Machine-learning estimates, not calculations

Crystal, Method, Remark, Work of separation [J/m²]
Co2MnSn (111) [Fm-3m] with a Ni3Se2 (10-11) [R32] overlayer, estimated r²SCAN+rVV10, -, 2.58
Pt(111) on Ta2O5(110) (B-type pentoxide structure), estimated r²SCAN+rVV10, this method failed a lab check: a work of adhesion's change between two substrates, 1.17
RuB2 (001) [Pmmn] with a Ti2AlN (10-10) [P6_3/mmc] overlayer, estimated r²SCAN+rVV10, -, 3.52
InF3 (01-12) [R-3c] with a CaAg (001) [Cmcm] overlayer, estimated r²SCAN+rVV10, this method failed a lab check: work of separation, 2.63
GeO2 (101) [P4_2/mnm] with a Ca2SiO4 (100) [Pnma] overlayer, estimated r²SCAN+rVV10, -, 0.55
Ce(001) on TiAl-ended Ti3AlN(111) (antiperovskite structure), estimated r²SCAN+rVV10, "this method has passed no lab check, and failed one on pairs that react", 2.82
TaRu (111) [P4/mmm] with a Ta5Si3 (211) [I4/mcm] overlayer, estimated r²SCAN+rVV10, -, 4.39
InGaP2 (100) [P-4m2] [zincblende (110)] with a V2C (010) [Pbcn] overlayer, estimated r²SCAN+rVV10, this method failed a lab check: work of separation, 2.77
PbTiO3 (100) [Pm-3m] with a BaCeO3 (010) [Pnma] overlayer, estimated r²SCAN+rVV10, -, 1.52
P63/mmc Lu(10-11) on P6422 TaSi2(0001), estimated r²SCAN+rVV10, -, 3.32
Sr (111)–TaN-terminated TaN (10−11) (tungsten carbide type) interface, estimated r²SCAN+rVV10, "this method has passed no lab check, and failed one on pairs that react", 2.2
CdTe (100) [F-43m] with a ScPd3 (100) [Pm-3m] overlayer, estimated r²SCAN+rVV10, this method failed a lab check: work of separation, 1.9
CaTiO3 (010) [Pnma] with a Bi2TeO5 (100) [Aem2] overlayer, estimated r²SCAN+rVV10, -, 1.16
Fm-3m TiC(100) on P63/mmc Be(0001), estimated r²SCAN+rVV10, -, 2.54
MgAl2C2 (0001) [P-3m1] with an Au (111) [Fm-3m] overlayer, estimated r²SCAN+rVV10, this method failed a lab check: work of separation, 1.74
Bi (0001) [R-3m] with a TaNi2 (110) [I4/mmm] overlayer, estimated r²SCAN+rVV10, -, 1.53